Estimates for ideal, clean interfaces

ML-estimated r2SCAN+rVV10 predicts that Fe<sub>2</sub>O<sub>3</sub>(0001) on an InF<sub>3</sub>(0001) substrate has a work of separation of 1.13 J/m².